Estimated by a model fitted to DFT

Compound & System & Functional & Result \\
\hline
monoclinic HfO2 & 1NN complex of one N atom in an interstitial position with Lu at a site normally held by Hf & estimated HSE06 & defect-pair binding energy for Lu_Hf(-1) + N_i(+1) → Lu_Hf–N_i(0) 0.55 eV \\
4H-silicon carbide & vanadium interstitial paired with substitutional chlorine on the carbon site & surrogate HSE06 & complex binding energy (energy released on pairing) for neutral pair from neutral constituents 1.83 eV \\
α-GaN & Cl_N-Mn_Ga complex & estimated HSE06 & reaction energy gain for Cl_N(+2) + Mn_Ga(-1) → Cl_N–Mn_Ga(+1) 1.49 eV \\